## mercury thiogallate in Pmn2<sub>1</sub>
ML-r2SCAN + spin-orbit coupling results
r2SCAN band gap with spin-orbit coupling: 2.00 eV

## PaNaAsN in P4/nmm
ML-r2SCAN + spin-orbit coupling results
r2SCAN band gap with spin-orbit coupling: 0.28 eV

## PtBaP<sub>2</sub>O<sub>7</sub> in Imma
ML-r2SCAN + spin-orbit coupling results
r2SCAN band gap with spin-orbit coupling: 1.05 eV

## Mg<sub>2</sub>CaSr<sub>3</sub>Ba<sub>2</sub>Si<sub>4</sub>O<sub>16</sub> in P3m1
ML-r2SCAN + spin-orbit coupling results
r2SCAN band gap with spin-orbit coupling: 5.71 eV